# Output of a DFT surrogate (not first-principles results)

formula & space group & theory & cell volume per atom [Å^3/atom] \\
\hline
SmGd$_{4}$Te$_{5}$ & No. 166 & ML-r²SCAN+rVV10 & 29.9 \\
Y$_{3}$SiAs$_{2}$ & No. 164 & ML-DFT (r2SCAN) & 24.7 \\
Al$_{3}$Y$_{3}$ScSe$_{8}$ & No. 166 & ML-DFT (r2SCAN) & 24.1 \\
MnCu$_{3}$Zn$_{2}$ & No. 65 & ML-DFT (r2SCAN) & 12.7 \\
Bi2B5AsP3S5 & P-1 & ML-r²SCAN+rVV10 & 18.3 \\
Ba3SnV4O15 & P1 & ML-r²SCAN+rVV10 & 15.1 \\
CaMn$_{7}$Fe$_{2}$As$_{6}$ & No. 74 & ML-DFT (r2SCAN) & 16.9 \\
Sr$_{3}$Co$_{2}$Ge$_{7}$ & No. 65 & ML-DFT (r2SCAN) & 20.6 \\
Ca$_{2}$ZrOsO$_{6}$ & No. 225 & ML-DFT (r2SCAN) & 12.7 \\
Ta$_{5}$Fe & No. 65 & ML-DFT (r2SCAN) & 16.8 \\
Al$_{6}$In$_{2}$O$_{9}$ & No. 217 & ML-DFT (r2SCAN) & 15.7 \\
NaMg3Se4 & P2/c & ML-r²SCAN+rVV10 & 21.4 \\
Ba4CoTc2O12 & R-3m & ML-r²SCAN+U & 13.8 \\
BaIrAuBi2 & P21/m & ML-DFT (r2SCAN) & 26.9 \\
KLi$_{5}$YAlO$_{6}$ & No. 4 & ML-DFT (r2SCAN) & 10.7 \\
Y$_{3}$RuGa$_{3}$Sn$_{2}$ & No. 189 & ML-DFT (r2SCAN) & 22.1 \\